Estimates, from a fitted model

Columns: ML-estimated bandgap [eV]; ML-estimated volume per atom [Å³ per atom]
Sr2TaLaO6, 4.6, 14.90
GaSBr, 3.6, 26.6
SrGeS3, 3.0, 24.5
Sr5(GaSe4)2, 2.5, 27.6
Cu2HgSn0.83Ge0.17S4, 1.0, 20.9
TbBiSe4, 0.69, 26.4
BaHgGeS4, 3.1, 26.3
NaGaSe2, 2.9, 24.2
NaCd4Sb3, 0.33, 28.3
RbYZnSe3, 2.5, 28.4
Zr0.8Y0.2O1.909, 5.1, 12.05
Cl6CuEu2, 3.1, 24.2
Al1.93Ga1.07Sn0.001N3, 4.8, 10.80
Be2TeS, 3.2, 18.01
MoWS3.3O0.7 (P-6m2), 2.0, 17.18
RbAsS2 (P1), 2.4, 29.3
Ag2.05Mn0.98Ge0.099Sn0.891Se4, 1.3, 26.4
CaZr2TaN3O3, 2.4, 12.27
CaGd2GeO6, 5.5, 12.84
Zn3Ga2Te6, 1.6, 29.2
Y0.4Lu0.6MnO3, 1.1, 11.97
CdTeBr, 2.2, 31.1
Zn1.1Al1.8Ge0.098Si0.002O4, 6.1, 9.69
Sr0.9Ba0.1FeSi2O6, 3.2, 12.11
Li2Sn2Se5, 1.5, 24.6
MgTe4Tl2Sn, 0.73, 32.0
Cr2As4O13, 3.0, 11.96
SeCl3.76I0.24, 2.8, 29.2
Ba3Ge3BrO8, 4.5, 18.09
Al3InAs4, 2.1, 23.8
HfCu2Pt3S6, 0.9, 18.09
Tl0.2Li0.8BiTe2, 0.22, 30.0